ML estimates for possibly hypothetical materials (not simulated directly).

| Compound | Space group | Theory | Result |
|---|---|---|---|
| Ta2Ni3Cu | Amm2 | ML-r2SCAN | plasma frequency 3.33 eV |
| YZrTi2 | P4/mmm | ML-r2SCAN | plasma frequency 2.92 eV |
| ZnCu2NiY | Imm2 | ML-r²SCAN, from the Fermi surface | mean plasma frequency 5.52 eV |
| Sr2Ta3O9 | P-3m1 | ML-r²SCAN, from the Fermi surface | mean plasma frequency 3.58 eV |
| AgRh3Ca8 | R-3m | ML-r²SCAN+rVV10 | plasma frequency 2.88 eV |
| Ni3CoGe8 | Pm-3m | ML-r2SCAN | plasma energy in r2SCAN 4.88 eV |
| Ba8As5Se | I-4 | ML-r²SCAN+rVV10 | plasma frequency 1.25 eV |
| Ni2Fe3Zn4La10 | I4/mmm | ML-r2SCAN | plasma frequency 2.30 eV |
| Bi2CdTh5As2 | I4/m | ML-r²SCAN+rVV10 | plasma frequency 2.55 eV |
| SnCo8Cd2 | P4/mmm | ML-r2SCAN | plasma frequency 4.88 eV |
| FeCr3Mo4 | F-43m | ML-r2SCAN | plasma frequency 3.47 eV |
| Ti2LiO6 | P42/mnm | ML-r²SCAN+U | plasma frequency 1.32 eV |
| AlCo4Si7 | P-43m | ML-r2SCAN | plasma frequency 5.05 eV |
| GaSb2Te | P4/mmm | ML-r²SCAN+rVV10 | plasma frequency 7.99 eV |
| Rh2KHf3 | P4/mmm | ML-r2SCAN | plasma frequency 3.34 eV |
| Ag4CuFe3Ba4Ge8 | P-1 | ML-r2SCAN | plasma frequency 1.78 eV |
| Be2TiC2 | Pnnm | ML-r2SCAN | plasma frequency 2.90 eV |
| In4ScBa3 | P4/mmm | ML-r2SCAN | plasma frequency 3.56 eV |
| ZrTaSc4 | I4/m | ML-r2SCAN | plasma frequency 2.53 eV |
| YTeRuP2 | I-4m2 | ML-r2SCAN | plasma frequency 3.67 eV |
| Zn3Ru2Y2 | C2/m | ML-r2SCAN | plasma energy in r2SCAN 3.44 eV |
| MnIr3Sn4 | Pmmm | ML-r2SCAN | plasma frequency 4.18 eV |
| CuRhPd2 | Cmmm | ML-r2SCAN | plasma frequency 6.39 eV |
| Co3Si | Fm-3m | ML-r2SCAN | plasma frequency 6.67 eV |